Properties predicted by machine learning for possibly hypothetical materials (not simulated directly).

With ML-r²SCAN, we obtain for a (20-1)-oriented surface of Mg2Ga6SnSb2Se2S4 (C2/m) a DFT-r2SCAN adsorption energy of atomic fluorine of -1.05 eV.
Calculations on HfMnAs (P-62m) with ML-r²SCAN yield an intraband plasma frequency of 2.37 eV.
With ML-r²SCAN, we obtain for Se83Sb11Al6 glass (remark: a learned potential made the glass) a static dielectric constant ε0 of 12.4.
With ML-r²SCAN, we obtain for AlZnCu3Ni3 (P4/mmm) a room-temperature resistivity of 5.6 micro-ohm cm.
With ML-r²SCAN, we obtain for MgCdBe2Te4 (I-42m) a heat of formation of -0.58 eV atom⁻¹.
Calculations on chromium tantalate (Pmc21) with ML-r2SCAN+U yield a shear modulus G of 90 GPa.
Calculations on the (001) surface of Pd3Pt2Re4 (I4/mmm) with ML-RPBE yield an E_ads(H) from RPBE of -0.21 eV.
With ML-r²SCAN, we obtain for crystalline V3WN4/ZrO2 (remark: a learned potential made the glass; this method failed a lab check) an eWF of 3.78 eV.
With ML-r²SCAN, we obtain for the In_Mg + Mg_In antisite pair in MgRu2In (Fm-3m) (charge: 0) an antisite pair formation energy (nearby sites) of 0.16 eV.
Calculations on melt-quenched amorphous Y0.51Si0.36Ta0.13O1.81 with an ML model of a learned potential yield a density of 4.70 g/cc.
With ML-r²SCAN, we obtain for a (0001)-oriented surface of NaHfTi2S6 (R-3) an E_vac − EF of 2.97 eV.
Calculations on LaPd2Si2 (I4/mmm) with ML-r²SCAN yield an incompressibility of 128 GPa.
With ML-HSE06, we obtain for B on C's site in Al2CS (P-4m2) (remark: further charges may be stable) a (+/0) level relative to the valence band maximum of 0.45 eV.
Calculations on Mg2Ag11Zn7 (P4/mmm) with ML-r²SCAN yield an unscreened plasma frequency ωp from the r²SCAN functional of 7.88 eV.
With ML-r²SCAN, we obtain for Na3La2(BSe3)3 (P4/m) an electron band mass of 1.42 mₑ.
Calculations on a (102)-oriented surface of Cu5GaP (P4/mmm) with ML-r²SCAN yield a DFT-r2SCAN adsorption energy of atomic sulfur of -1.22 eV.
With ML-r2SCAN+rVV10, we obtain for Ta(110) on MoN(10−11) (δ-MoN structure) (remark: this method failed a lab check) a work of separation of 4.90 J m-2.
Calculations on BaTi4O8 (F-43m) with ML-r2SCAN+U yield a shear modulus G of 42.1 GPa.
Calculations on W in dilute solid solution in tin (I41/amd) with ML-r²SCAN yield a solution energy relative to the elemental solute of 3.08 eV.
With ML-r2SCAN+rVV10, we obtain for CdIn2GeAs4 (I-42m) an average LTC at 300 K excluding isotope scattering, from r2SCAN Boltzmann transport calculations of 9.9 W/m·K.
Calculations on a neutral Co vacancy in Y3MnCo4Si3GeIr4 (Pmmm) (Co-rich) with ML-r²SCAN yield an energy of formation of 0.53 eV.
Calculations on In3Ag2 (P4/mbm) with ML-r²SCAN yield an intraband plasma frequency of 6.76 eV.
Calculations on Al_Sn in tin(IV) selenide (P-3m1) (in the growth regime where the defect forms most readily) with ML-r2SCAN+rVV10 with HSE06 band edges (remark: further charges may be stable) yield a midgap formation energy of 0.63 eV.
Calculations on Hf4AlPb2N2 (P63/mmc) with ML-HSE06 yield a predicted band gap of 0.00 eV.